Estimates, from a fitted model

# ML-estimated band gap [electronvolts]; ML-estimated optical dielectric constant
lutetium iridium oxide Lu3IrO7: 0.8 6.2
K2Nb4ZnGe3O18: 3.6 3.64
cesium lutetium praseodymium sulfide CsLu0.02Pr0.98S2: 3.5 4.68
sodium chromium selenide NaCr5Se8 (C2/m): 0.8 10.3
Mg2SbN3: 2.8 4.65
lithium zinc phosphide Li4ZnP2: 1.9 6.2
K2ZnSi3Te8: 1.7 6.6
AgCl0.25F0.75: 2.8 3.34
barium strontium molybdenum oxide Ba1.88Sr0.12MoO4: 0.73 5.1
Cs3Sb0.21Bi1.79F9: 4.7 2.54
yttrium gallium nitride Y0.2Ga0.8N: 3.2 5.3
neodymium silver chloride NdAgCl4: 4.6 3.64
TbLa2I0.9Cl0.1O4 (P4/mmm): 4.2 4.35
Cd(PH3)2Cl2: 4.3 3.44
lanthanum scandium fluoride La0.98Sc0.02F2.9: 8.5 2.58
MnGa2S3.9Se0.1: 3.5 5.4